ZnPtN2 in Pmc21, no. 26, point defect Ga(Zn); ML-HSE06 hybrid DFT (remark: further charges may be stable); (+/0) charge transition level above the VBM: 1.2 eV
CsAuH2 in I4/mcm, no. 140; ML-r2SCAN meta-GGA; effective hole mass: 0.7 m_0
MgCd3S4 in P-43m, (100) surface, from the bulk band edges; ML-r2SCAN meta-GGA; ionisation energy: 6.0 eV
palladium, isolated Ti impurity; ML-r2SCAN meta-GGA; enthalpy of solution from the pure element: -3.2 eV
P4/nmm ZrSiS(001) on Fm-3m GeTe(100), fit 2; ML-r²SCAN+rVV10 (remark: this method failed a lab check); ideal work of separation (W_sep): 0.4 J m-2
amorphous SiO2/HfO2 with an oxide layer of 75% Ac and 25% Tb; ML-r2SCAN meta-GGA (remark: a learned potential made the glass; this method failed a lab check; the HfO2 is largely crystalline); threshold voltage shift: -0.56 V
AlAs1−xPx (x = 0.375)/InAs1−xPx (x = 0.4375) grown on InP(001); ML-HSE06 with spin–orbit coupling (remark: this method failed a lab check); conduction band discontinuity ΔEc (positive if higher in InAs0.5625P0.4375): -0.4 eV
potassium vanadium trioxide in Pbcm, no. 57, at a temperature of 300 K; ML-r2SCAN meta-GGA; monoisotopic lattice thermal conductivity: 1.2 W m-1 K-1